Estimates for ideal, clean interfaces

* Sr(111) deposited on Ti-terminated Ti<sub>2</sub>SnC(0001) (211 MAX type): estimated r2SCAN+rVV10 (remark: this method has passed no lab check, and failed one on pairs that react) work of separation (WoS) 1.76 J m-2
* Ni<sub>3</sub>C(01-12) (R-3c) on top of GaBO<sub>3</sub>(10-11) (R-3c): estimated r2SCAN+rVV10 (remark: this method failed a lab check: work of separation) work of interfacial separation 1.58 J m-2